We used a machine-learned model to estimate what the named method would give for every value below; these are not calculations or measurements. Some random noise has been added.

The entry for the O monovacancy adjacent to As at a site normally held by Be in wurtzite BeO records the ML-estimated HSE06 neutral-pair binding energy as about 3.41 eV.
Question: For Co at an interstitial site next to the Mn_i defect in CeO2 (Fm-3m), what is the neutral complex binding energy in ML-estimated HSE06? Answer: about 1.00 eV.
If ML-estimated r2SCAN is used for the Cu_i defect at the interface of Si(001) with an overlayer of ScP (remark: an idealized interface), the resulting segregation energy (best interface site versus semiconductor bulk, negative values favour pile-up) is -0.69 eV.
Checked the ML-estimated HSE06 neutral-pair binding energy for the Bi_O substitutional defect and a single Mo atom replacing Hf in adjacent positions in the polar orthorhombic HfO2 lattice and got about 1.64 eV.
For reference, the ML-estimated HSE06 capture energy (drop in energy on adding one neutral interstitial to the neutral cluster) for interstitial W bound to a dopant-vacancy complex of composition SeV in germanium is 2.71 eV.
